Surrogate-model predictions for materials that may not exist

We ran ML-r²SCAN on CaPb2F6 (P-3) (temperature: 300 K) and found that its isotope-pure lattice thermal conductivity (LTC) is 1.2 W/m·K.
We ran ML-r2SCAN+rVV10 on CuSe2F (C2221) (temperature: 300 K) and found that its isotope-pure lattice thermal conductivity (LTC) is 1.2 W/m·K.
When ordered Cd0.5Hg1.5AgAsO4 (P-1) (temperature: 300 K) is calculated with ML-r²SCAN, the isotope-pure lattice thermal conductivity (LTC) is 0.8 W/m·K.
We ran ML-r2SCAN+U on LiNi2O(PO4) (I41md) (temperature: 300 K) and found that its isotope-pure lattice thermal conductivity (LTC) is 5 W/m·K.
We ran ML-r²SCAN on MgIn2Te4 (Cccm) and found that its mean κ_lat at 300 K with no phonon–isotope scattering (r2SCAN phonon BTE) is 1.8 W/m·K.
When Ca3V2Se3S18 (P4/nbm) (temperature: 300 K) is calculated with ML-r2SCAN+rVV10, the isotope-pure lattice thermal conductivity (LTC) is 0.9 W/m·K.
When Dy2Mn2O3Se2 (I4/mmm) (at 300 K) is calculated with ML-r²SCAN, the isotope-pure lattice thermal conductivity (LTC) is 2.3 W/m·K.
We ran ML-r²SCAN on BaSi2C6 (Fmm2) (temperature: 300 K) and found that its isotope-pure lattice thermal conductivity (LTC) is 29 W/m·K.
When Ba6Mg4P6SO24 (P1) (temperature: 300 K) is calculated with ML-r²SCAN, the isotope-pure lattice thermal conductivity (LTC) is 1.3 W/m·K.
When Ac3ScB2S9 (P21) (temperature: 300 K) is calculated with ML-r²SCAN, the isotope-pure lattice thermal conductivity (LTC) is 1.1 W/m·K.
When YMgAuP2 (P3m1) (temperature: 300 K) is calculated with ML-r²SCAN, the isotope-pure lattice thermal conductivity (LTC) is 1.6 W/m·K.
When LaV3O6 (P63) (at 300 K) is calculated with ML-r2SCAN+U, the isotope-pure lattice thermal conductivity (LTC) is 6 W/m·K.
When EuMoO4F (P21/c) (at 300 K) is calculated with ML-r²SCAN, the isotope-pure lattice thermal conductivity (LTC) is 2.1 W/m·K.
When Ba5Nd8Co4O21 (I4/m) (temperature: 300 K) is calculated with ML-r2SCAN+U, the isotope-pure lattice thermal conductivity (LTC) is 1.8 W/m·K.
We ran ML-r²SCAN on Ba15Hf6Th4O35 (P1) and found that its mean κ_lat at 300 K with no phonon–isotope scattering (r2SCAN phonon BTE) is 1.3 W/m·K.
We ran ML-r2SCAN+rVV10 on LuBr2F (Immm) (temperature: 300) and found that its mean κ_lat at 300 K with no phonon–isotope scattering (r2SCAN phonon BTE) is 4 W/m·K.